BaSr₂O₃ (P3̄m1), Tb substitutional on Sr, in the growth that favours it most
functional: ML-r²SCAN with HSE06 band edges
remark: further charges may be stable
formation energy with Fermi level at valence band top (charge 0): 0.4 eV